Estimated by a model fitted to DFT

surrogate r2SCAN+rVV10 gives the hexagonal titanium(10-10)/CsCl-type NdHg(110) interface a work per unit area to separate the interface into two free surfaces of 2.83 J m-2.
surrogate r2SCAN+rVV10 gives the tetragonal copper gallium sulfide (101)/monoclinic PrCuS2(001) interface a work per unit area to separate the interface into two free surfaces of 0.73 J m-2.
surrogate r2SCAN+rVV10 gives the tetragonal TiGa3(001)/rhombohedral RbPrSe2(0001) interface (remark: this method failed a lab check: work of separation) a work per unit area to separate the interface into two free surfaces of 0.37 J m-2.
surrogate r2SCAN+rVV10 predicts that the tetragonal FeNi(001)/cubic copper tantalum sulfide (100) interface (remark: this method failed a lab check: work of separation) has a work per unit area to separate the interface into two free surfaces of 1.73 J m-2.
surrogate r2SCAN+rVV10 predicts that the cubic Mo3Ge(110)/rhombohedral alumina(01-12) interface (remark: this method failed a lab check: work of separation) has a work per unit area to separate the interface into two free surfaces of 1.99 J m-2.
surrogate r2SCAN+rVV10 predicts that the body-centered tetragonal indium(110)/hexagonal gallium nitride (0001)A interface (remark: this method failed a lab check: work of separation) has a work per unit area to separate the interface into two free surfaces of 2.3 J m-2.
surrogate r2SCAN+rVV10 predicts that the tetragonal Ti3Ge(110)/monoclinic indium tantalate (010) interface (remark: this method failed a lab check: work of separation) has a work per unit area to separate the interface into two free surfaces of 2.92 J m-2.
surrogate r2SCAN+rVV10 predicts that the fcc rhodium(110)/orthorhombic dimolybdenum carbide (101) interface has a work per unit area to separate the interface into two free surfaces of 5.05 J m-2.